Estimates, from a fitted model

# ML-estimated thermal conductivity [W/(m K)]; ML-estimated Debye temperature [kelvins]; ML-estimated enthalpy of formation [eV/atom]; ML-estimated bulk modulus [GPa]; ML-estimated shear modulus [GPa]
Fe2.942Al0.05O4 is 6.3 530 -1.69 187 60
Ho2Se3 is 1.98 228 -2.10 60 29.1
Ag5BeCdRbTe5 is 0.288 145 -0.37 37.3 12.1
Al2CaSe6Si is 0.91 245 -1.17 38.6 19.8
Cd0.8Be0.2Se is 2.27 205 -0.72 59 19.4
KNaO is 2.67 369 -1.36 40.5 19.9
AgBiBr6Rb2 is 0.366 139 -1.22 23.4 8.2
CoTl2 (Fddd, no. 70) is 12.6 160 0.22 61 24.0